lutetium oxyselenide (Lu₂O₂Se) [P6₃/mmc, No. 194]
functional: ML-r2SCAN+rVV10
conduction-band effective mass: 0.54 mₑ

MnTeO4 [P21/c]
functional: ML-r²SCAN
conduction-band effective mass: 0.39 mₑ

RbMgH₂F [P4/mmm, No. 123]
functional: ML-r²SCAN
conduction-band effective mass: 0.42 mₑ

(H3O)NO3 [R3]
functional: ML-r2SCAN+rVV10
conduction-band effective mass: 9.8 mₑ

Sr₂As₁₄S₁₇ [I4₁/amd, No. 141]
functional: ML-r2SCAN, over all directions
conduction-band effective mass: 1.64 mₑ

Zn₃CdSe₂S₂ [P2₁/m, No. 11]
functional: ML-r2SCAN+rVV10
conduction-band effective mass: 0.172 mₑ

K₅CuNiPb₂O₆ [P2₁/c, No. 14]
functional: ML-r²SCAN
conduction-band effective mass: 2.41 mₑ

CsTlCd₄F₁₀ [Pbam, No. 55]
functional: ML-r2SCAN+rVV10
conduction-band effective mass: 0.80 mₑ

Ni₂VO₄ [Fd3̄m, No. 227]
functional: ML-r2SCAN+U
conduction-band effective mass: 3.9 mₑ

C₁₈H₁₂CuN₆As₄ [P1̄, No. 2]
functional: ML-r2SCAN+rVV10
conduction-band effective mass: 14.4 mₑ

SrGe₂O₅ [Cmce, No. 64]
functional: ML-r²SCAN
conduction-band effective mass: 0.33 mₑ

MgV₃SnSb₃Rh₄ [P3m1, No. 156]
functional: ML-r²SCAN
conduction-band effective mass: 1.14 mₑ